Machine-learning estimates (not simulated directly):

We ran ML-r²SCAN on BaCu3As4 (space group P4/mmm) and found that its wavelength of the reflectance dip is 438 nm.
When LaPd₅C₂ (space group No. 71) is calculated with ML-r²SCAN, the lowest Drude plasma frequency is 2.89 eV.